Values estimated by a neural network for real and hypothetical materials (not first-principles results):

[ML-r2SCAN+rVV10 with HSE06 band edges] CaSO4(100)/KAuO2(010) interface: conduction offset (film less substrate) = 0.93 eV
[ML-r2SCAN] NaRaP3O6N3H3 [C2/m]: zero point energy = 132 meV/atom
[ML-r2SCAN] La3Pt2Sn7 [Cmmm]: states at Fermi level = 0.366 per eV per atom
[ML-r2SCAN] AuHg5S6 [C2/m]: width of hyperbolic range = 0.202 eV
[ML-r2SCAN+rVV10] NbSi2(0001)–TiN(001) interface (remark: this method failed a lab check): work of adhesion (at most twice the metal's surface energy) = 2.33 J/m²
[ML-r2SCAN+rVV10 shifted to the HSE06 gap] Rb2SnS3 [C2/m]: predicted onset above band gap = 0.147 eV
[ML-r2SCAN] Mg4Co3Pd5 [Imm2]: lowest plasma frequency = 3.78 eV
[ML-r2SCAN+rVV10] Sr3CdSe4 [Pmmm]: hole density of states mass = 1.56 m_e
[ML-r2SCAN+U] CoPO4 [P21/c]: distance to the next conduction band of its spin = 0.01 eV
[ML-r2SCAN+rVV10] AgSn(HPO4)F [Pnma]: electron density of states mass = 1.15 m_e
[ML-r2SCAN+rVV10] Mn7CrCo7As8F8 [P4/nmm]: volume = 13.4 Å³ per atom
[ML-r2SCAN+rVV10] Tl7CuBr12 [R-3]: electron density of states mass = 5.1 m_e